Surrogate-model predictions

| formula | theory | separation work [J/m²] |
|---|---|---|
| CdSnAs2 (110) deposited on Cu2HgSiTe4 (110) | ML-estimated r2SCAN+rVV10 | 0.78 |